Surrogate-model predictions

ML-HSE06 hybrid DFT gives the complex formed by a hafnium-site vacancy and hafnium-site lutetium in HfO$_{2}$ in Pca2$_{1}$ (remark: shallow levels aren't counted) a triple acceptor level (-2/-3) above E$_{v}$ of 2.02 eV.